Estimates for ideal, clean interfaces

- Fm-3m CsF(100) on I4/mmm Ba4As2O(001): ML-estimated r²SCAN+rVV10 interface separation energy 0.45 J/m²
- α-Al(111)/tetragonal GeO2(100) interface: ML-estimated r²SCAN+rVV10 (remark: this method failed a lab check: work of separation) interface separation energy 1.67 J/m²
- hexagonal NbB2(10-11)/tetragonal ZnSnP2(100) interface: ML-estimated r²SCAN+rVV10 (remark: this method failed a lab check: work of separation) interface separation energy 1.29 J/m²
- Cmcm CaAg(111) on Fm-3m ZrO2(110): ML-estimated r²SCAN+rVV10 (remark: this method failed a lab check: work of separation) interface separation energy 1.91 J/m²
- orthorhombic PdSi(011)/TiO2(101) [P4_2/mnm] interface: ML-estimated r²SCAN+rVV10 (remark: this method failed a lab check: work of separation) interface separation energy 1.47 J/m²
- Os(0001) in contact with TiSi-terminated Mn5Si3-type Ti5Si3(0001): ML-estimated r²SCAN+rVV10 (remark: this method has passed no lab check, and failed one on pairs that react) work of interfacial separation per unit area 5.28 J/m²
- P4/mmm MnPt(001) on Im-3m Fe(110): ML-estimated r²SCAN+rVV10 interface separation energy 4.44 J/m²
- body-centered cubic Nb(100)/tetragonal Sr2Nb5O9(001) interface: ML-estimated r²SCAN+rVV10 interface separation energy 2.43 J/m²
- tetragonal Hf3Te2(001)/cubic TbHg(111) interface: ML-estimated r²SCAN+rVV10 interface separation energy 1.31 J/m²
- CuPd(110) on Nb-ended NbB2(0001) (aluminium diboride structure): ML-estimated r²SCAN+rVV10 (remark: this method has passed no lab check, and failed one on pairs that react) work of interfacial separation per unit area 4.76 J/m²
- AgMg(110) in contact with TaN(11−20) (ε-TaN type): ML-estimated r²SCAN+rVV10 (remark: this method has passed no lab check, and failed one on pairs that react) work of interfacial separation per unit area 1.65 J/m²
- tetragonal Mo5Si3(110)/quartz-type AlAsO4(01-12) interface: ML-estimated r²SCAN+rVV10 (remark: this method failed a lab check: work of separation) interface separation energy 2.3 J/m²
- P63/mmc PdTe(0001) on Fm-3m TiN(100): ML-estimated r²SCAN+rVV10 interface separation energy 1.55 J/m²
- Mo(110) in contact with Ga2O3(11−20) (corundum type): ML-estimated r²SCAN+rVV10 (remark: this method failed a lab check: a work of adhesion's change between two substrates) work of interfacial separation per unit area 2.79 J/m²
- CsCl-type TiTc(110)/tetragonal NbRu(101) interface: ML-estimated r²SCAN+rVV10 interface separation energy 6 J/m²
- cubic CuCl(110)/trigonal Sm2O2Se(01-11) interface: ML-estimated r²SCAN+rVV10 interface separation energy 0.55 J/m²
- NaCl-type LaBi(100)/orthorhombic NiGe(001) interface: ML-estimated r²SCAN+rVV10 interface separation energy 1.34 J/m²
- tetragonal CoPt(100)/tetragonal Mo5Ge3(101) interface: ML-estimated r²SCAN+rVV10 interface separation energy 4.07 J/m²
- trigonal Ti2O(10-10)/orthorhombic Hf3AlN(001) interface: ML-estimated r²SCAN+rVV10 interface separation energy 3.78 J/m²
- monoclinic TaSe3(001)/cubic RuGe(100) interface: ML-estimated r²SCAN+rVV10 (remark: this method failed a lab check: work of separation) interface separation energy 1.37 J/m²
- P63/mmc Co(10-11) on Fm-3m VH2(111): ML-estimated r²SCAN+rVV10 interface separation energy 3.58 J/m²
- orthorhombic YGe3(010)/cubic AlSb(100) interface: ML-estimated r²SCAN+rVV10 (remark: this method failed a lab check: work of separation) interface separation energy 1.98 J/m²
- Ce(111) on CaWO4(112) (scheelite structure): ML-estimated r²SCAN+rVV10 (remark: this method failed a lab check: a work of adhesion's change between two substrates) work of interfacial separation per unit area 1.4 J/m²
- orthorhombic MoP2(010)/α-Tl(10-10) interface: ML-estimated r²SCAN+rVV10 interface separation energy 1.09 J/m²